Surrogate-model predictions

{"compound": "SiC", "space_group": "F-43m", "system": "Co migration by the interstitial mechanism, 3C, charge +3", "method": "ML-estimated HSE06", "migration barrier [eV]": 3.71}
{"compound": "bixbyite yttrium oxide", "system": "V_{O}-mediated S_{O} diffusion, net charge 0", "method": "surrogate HSE06", "migration barrier [eV]": 3.01}
{"compound": "zinc-blende boron arsenide", "system": "migration of the Lu interstitial, triply positive", "method": "ML-predicted r2SCAN", "migration barrier [eV]": 2.31}
{"compound": "orthorhombic yttrium fluoride", "system": "migration of the Co interstitial, net charge 0", "method": "surrogate r2SCAN", "migration barrier [eV]": 0.58}
{"compound": "diamond-cubic silicon", "system": "migration of the Se interstitial, doubly negative", "method": "ML-predicted r2SCAN", "migration barrier [eV]": 1.09}
{"compound": "rock-salt titanium carbide", "system": "vacancy-mediated vanadium diffusion on the C sublattice", "method": "ML-estimated r2SCAN", "migration barrier [eV]": 4.72}
{"compound": "corundum alumina", "system": "migration of the W interstitial, net charge +4", "method": "estimated r2SCAN", "migration barrier [eV]": 3.68}
{"compound": "wurtzite beryllium oxide", "system": "V_{Be}-mediated W_{Be} diffusion, singly negative", "method": "ML-predicted HSE06", "migration barrier [eV]": 2.77}
{"compound": "zinc-blende ZnTe", "system": "migration of the Ti interstitial, net charge +4", "method": "ML-predicted r2SCAN", "migration barrier [eV]": 1.57}
{"compound": "rhombohedral yttrium oxyfluoride", "system": "V_{Y}-mediated Fe_{Y} diffusion, triply negative", "method": "estimated HSE06", "migration barrier [eV]": 2.86}
{"compound": "zinc-blende gallium antimonide", "system": "migration of the Ge interstitial, doubly negative", "method": "ML-predicted r2SCAN", "migration barrier [eV]": 0.94}
{"compound": "monoclinic hafnium oxide", "system": "migration of the W interstitial, net charge +6", "method": "ML-predicted r2SCAN", "migration barrier [eV]": 2.37}
{"compound": "rutile germanium dioxide", "system": "migration of the B interstitial, singly negative", "method": "surrogate r2SCAN", "migration barrier [eV]": 1.54}
{"compound": "bulk 2H-tungsten diselenide", "system": "migration of the Ge interstitial, net charge 0", "method": "estimated r2SCAN", "migration barrier [eV]": 1.09}
{"compound": "zinc-blende ZnS", "system": "migration of the N interstitial, net charge 0", "method": "ML-estimated r2SCAN", "migration barrier [eV]": 1.52}
{"compound": "β-gallium oxide", "system": "migration of the B interstitial, singly positive", "method": "estimated HSE06", "migration barrier [eV]": 1.3}
{"compound": "fluorite-type calcium fluoride", "system": "V_{Ca}-mediated Ge_{Ca} diffusion, net charge 0", "method": "surrogate r2SCAN", "migration barrier [eV]": 2.03}
{"compound": "tetragonal tin monoxide", "system": "migration of the Ge interstitial, net charge 0", "method": "ML-predicted r2SCAN", "migration barrier [eV]": 0.83}
{"compound": "ordered zinc-blende SiGe", "system": "migration of the Co interstitial, doubly positive", "method": "estimated r2SCAN", "migration barrier [eV]": 0.64}
{"compound": "zinc-blende cadmium telluride", "system": "migration of the Ge interstitial, net charge +4", "method": "ML-estimated r2SCAN", "migration barrier [eV]": 1.25}